## TaGaP in Pnma
ML-r²SCAN results
elastic stiffness C11: 277 GPa

## Sr2AlZnSn2F13 in P-1
ML-r²SCAN+rVV10 results
elastic stiffness C11: 83 GPa

## tetragonal RuSnCa₃O₇ in #82
ML-r²SCAN results
elastic stiffness C11: 239 GPa

## TiSn2 in P63/mmc
ML-r²SCAN results
elastic stiffness C11: 139 GPa

## monoclinic SnPdLaP₂ in #6
ML-r²SCAN results
elastic stiffness C11: 123 GPa

## tetragonal V₂Be₉N in #121
ML-r²SCAN results
elastic stiffness C11: 351 GPa

## Y4Tc4Br5 in C2/m
ML-r²SCAN+rVV10 results
elastic stiffness C11: 66 GPa

## BaSrAuGe3 in Fmmm
ML-r²SCAN results
elastic stiffness C11: 140 GPa